# Estimates from a network trained on simulations for real and hypothetical materials (not simulated directly)

amorphous Si–P–Al–O (18.2 at.% Si, 10.9 at.% P, 2.9 at.% Al and 68 at.% O)
functional: ML-r²SCAN
remark: a learned potential made the glass
static dielectric constant: 4.16

amorphous Ge–Mg–O (23.7 at.% Ge, 14.5 at.% Mg and 61.8 at.% O)
functional: an ML model of a learned potential
mass density: 3.47 g/cc

Rh (rhodium) (P63/mmc, No. 194), single iridium impurity atom
functional: ML-r²SCAN
solution enthalpy referenced to the pure solute element: -0.04 eV

GdIn13Se21 (P1, No. 1), temperature: 300
functional: ML-r2SCAN+rVV10
directionally averaged lattice thermal conductivity κ_l at 300 K for a monoisotopic composition (Peierls–Boltzmann equation, r2SCAN): 0.95 W m-1 K-1

orthorhombic cesium aluminum hydride
functional: ML-r²SCAN
CBM effective mass: 0.95 mₑ

Hf2TiO3N2 (Cmc21, No. 36)
functional: ML-r²SCAN
remark: without LO-TO splitting
top zone-centre optical mode: 806 cm-1

amorphous AlAsSeS (atomic ratio Al:As:Se:S = 16:24:53:7)
functional: ML-r2SCAN+rVV10
remark: a learned potential made the glass
Young's modulus (Y): 21.4 GPa

(100)-oriented Nd3ZnC surface (Pm-3m, No. 221)
functional: ML-RPBE
RPBE ΔE_ads(*H): -0.74 eV